Crystal  Symmetry  Theory  Formation energy [eV/atom]
MnRhPtSn  P4/nmm, no. 129  ML-r²SCAN  -0.5
Zr3Sn8RuO24  Cm  ML-r²SCAN  -2.2
H12C22NCl7O7  P3121  ML-r2SCAN+rVV10  -0.2
LiBe2PH2  P2_1/m, no. 11  ML-r²SCAN  -0.4
LiLaW2O8  P-1, no. 2  ML-r²SCAN  -2.7
La2Ni16Al  R3m  ML-r²SCAN  -0.2
K2MoF5  Pnma, no. 62  ML-r2SCAN+U  -3.0
YSnAl11  C2/m, no. 12  ML-r²SCAN  -0.1
CoRh3O6  Pnma  ML-r2SCAN+U  -1.0
LaInTe3  R3m, no. 160  ML-r2SCAN+U  -1.1
Au3Te2S  I4/m, no. 87  ML-r2SCAN+rVV10  0.0
Zn6Tc2NiBi12Pd3  P3m1, no. 156  ML-r2SCAN+rVV10  0.0
Y4Re5Pt  C2/m, no. 12  ML-r²SCAN  -0.3
C28H32CdO9  C2, no. 5  ML-r2SCAN+rVV10  -0.3
Nb3W(PO4)6  R3, no. 146  ML-r2SCAN+U  -2.6
Ba2BiO  I4/mcm, no. 140  ML-r2SCAN+rVV10  -1.9